crystal; theory; contact potential [eV]
Pm-3m VIr3(110) on P63/mmc WB2(0001), fit 2; ML-r²SCAN+rVV10; -0.21
In(101) on LaNi₂(110), fit 4; ML-r²SCAN+rVV10; 0.95
Ta₂Se₃(101̄) on Rh₂P(100), fit 4; ML-r²SCAN+rVV10; -0.08
CuTe(001) on As(0001); ML-r²SCAN+rVV10; 0.24